Machine-learning estimates, not calculations

SrTl (111) on top of YB$_2$ (10-11); ML-r2SCAN+rVV10; W$_{sep}$: 1.77 J m-2
P-3m1 Sb2Te(0001) on P63/mmc AlTi4N3(0001); ML-r2SCAN+rVV10; W$_{sep}$: 2.57 J m-2
Sr (001)–α-silicon nitride-structured Si$_3$N$_4$ (0001) interface; ML-r2SCAN+rVV10 (remark: this method failed its lab check); W$_{sep}$: 1.82 J m-2
LiBr (100) on top of NaHoS$_2$ (10-14); ML-r2SCAN+rVV10; W$_{sep}$: 0.75 J m-2